Machine-learning estimates, not calculations

At the ML-predicted r2SCAN meta-GGA level, Ru migration by the interstitial mechanism in Ge (Fd-3m) (diamond-cubic, charge +1) shows a migration barrier of 0.58 eV.

At the ML-HSE06 hybrid DFT level, a pair made of a Ge-on-Al substitution and an interstitial K atom in wurtzite aluminum nitride (#186) shows a complex binding energy (Ge_Al^{+} + K_i^{+} ⇌ (Ge_Al–K_i)^{2+}, positive = bound) of -0.52 eV.

At the surrogate HSE06 hybrid DFT level, a pair made of a Mn-on-In substitution and a vacant In site in bixbyite indium(III) oxide (#206) shows a complex binding energy (Fermi level at the host's own trapped hole's level, positive = bound) of -0.32 eV.

According to surrogate HSE06 hybrid DFT, B on C's site next to interstitial Li in C (Fd-3m) has a complex binding energy (B_C^{-} + Li_i^{+} ⇌ (B_C–Li_i)^{0}, positive = bound) of 1.53 eV.